Estimates, from a fitted model

Columns: ML-estimated Debye temperature [kelvin]; ML-estimated atomic volume [Å³]; ML-estimated total thermal conductivity [W/(m K)]; ML-estimated Young modulus [GPa]; ML-estimated T_m [K]
Y3Ni10B2Ru3 (P6/mmm), 400, 13.41, 18, 202, 1624
Mg18Si13Pt5, 449, 17.80, 31, 140, 1399
Ni$_{0.68}$Li$_{0.17}$V$_{2}$Se$_{4}$, 255, 18.46, 1.9, 82, 1267
Dy$_{0.1}$Lu$_{0.9}$Ni$_{0.68}$Ge$_{3.13}$ (#65), 318, 17.99, 13, 136, 1255
TiHfS, 372, 16.96, 19, 201, 2199
MnTi(BO$_{3}$)$_{2}$, 636, 9.57, 6.5, 188, 1469
Y$_{2}$NiGa$_{8}$, 333, 17.95, 32, 117, 1185
In$_{1.21}$Bi$_{0.79}$Pt, 173, 22.5, 18, 80, 971
SrGa$_{0.28}$Al$_{0.72}$Ge, 278, 25.1, 11, 85, 1327
Pt$_{0.4}$Mg$_{0.6}$Sn$_{0.85}$Sb$_{0.12}$Bi$_{0.035}$ (#194), 240, 22.0, 16, 84, 1117
W0.98Cr0.02B2, 623, 8.79, 50, 508, 2582
Yb$_{2}$Pd$_{4}$As$_{3}$ (#189), 217, 17.23, 9, 99, 1469
ReCoSb$_{2}$, 291, 18.16, 10, 186, 1450
HoSiPd$_{3}$, 264, 16.36, 12, 146, 1615
Li$_{0.15}$Mg$_{0.7}$Al$_{0.063}$B$_{2}$Au$_{0.087}$, 846, 9.60, 33, 262, 1890
BaSbCu (#187), 250, 28.8, 2.7, 76, 1340
Sc6IrLi2, 292, 22.1, 5.0, 65, 1258
SiNiRh, 411, 12.14, 12, 214, 1558
FeGa$_{5}$Lu, 332, 16.82, 25, 142, 1213
TbAs5, 267, 22.6, 2.1, 82, 1157
Mn$_{2}$NiTe$_{4}$, 201, 23.1, 4.4, 58, 1083
Na$_{3}$Mn$_{2}$S$_{4}$, 298, 21.2, 2.2, 47.0, 1173
Cr$_{0.63}$Re$_{0.37}$, 428, 12.98, 16, 316, 2149
La$_{3}$Ni$_{1.92}$Ga$_{0.08}$B$_{2}$N$_{2.9}$, 327, 14.39, 14, 164, 1791